Values estimated by a neural network for real and hypothetical materials (not calculations)

Crystal  Symmetry  Case  Functional  Remark  Acceptor ionization energy (-/0) [eV]
YOF  R-3m, No. 166  Eu at the Y position  ML-DFT-HSE06  further charges may be stable  4.19
Ag2SrHfS4  I-4, No. 82  Ag-on-Sr antisite defect  ML-DFT-HSE06  further charges may be stable  0.29
Y5ScN6  C2/m, No. 12  Mg at the Sc position  ML-r²SCAN with HSE06 band edges  further charges may be stable  0.00
AgGaTeS  Cc, No. 9  missing Ag atom  ML-r²SCAN+rVV10 with HSE06 band edges  further charges may be stable  0.03
InGa2AlO6  P-1  O vacancy  ML-DFT-HSE06  further charges may be stable  4.34
YCuOSe  P4/nmm, No. 129  Ni at the Cu position  ML-r²SCAN with HSE06 band edges  further charges may be stable  1.65
Ag3ScF6  P21/c, No. 14  missing F atom  ML-DFT-HSE06  further charges may be stable  3.01
ZrGe2O6  C2/c, No. 15  Ni at the Zr position  ML-DFT-HSE06  further charges may be stable  1.56
ZnSr3F8  Pm-3m, No. 221  F self-interstitial  ML-r²SCAN with HSE06 band edges  further charges may be stable  1.70
CsKSiTe2S  P-1, No. 2  missing Si atom  ML-r²SCAN+rVV10 with HSE06 band edges  further charges may be stable  1.62
ZrRhSb  F-43m  Si on Sb's site  ML-DFT-HSE06  further charges may be stable  0.01
Ga4SiO8  C2/m  Ga on Si's site  ML-DD-RSH-CAM  further charges may be stable  2.07